# A fitted model's guesses for known or invented materials (not simulated directly)

We ran ML-r2SCAN+rVV10 on monoclinic AuGeO5Sc (space group P21/c) and found that its formation enthalpy is -1.95 eV atom⁻¹.